Machine-learning estimates, not calculations

* P6_3/mmc Zr2InN(0001) deposited on Pm-3m SrTl(110): ML-r2SCAN+rVV10 interface separation energy 2.26 J m-2
* Pm-3m PaIr3(110) deposited on P4/mmm TiAlN2(110) [rock salt (100)]: ML-r2SCAN+rVV10 interface separation energy 3.02 J m-2
* P6_3/mmc Tm(0001) deposited on C2/m TaSb2(20-1): ML-r2SCAN+rVV10 interface separation energy 2.68 J m-2
* P-6m2 WC(10-11) deposited on Fm-3m DyH2(110): ML-r2SCAN+rVV10 interface separation energy 2.65 J m-2